formula & space group & functional & remark & result \\
\hline
KCr21S36 & P-3m1 & ML-r²SCAN & - & smallest principal value of unscreened ħω_p 0.25 eV \\
film of Rh(111) on ZrO₂(210) (polar orthorhombic hafnia type) & - & ML-r2SCAN+rVV10 & this method failed a lab check & work of adhesion (capped at twice the metal surface energy) 1.54 J/m^2 \\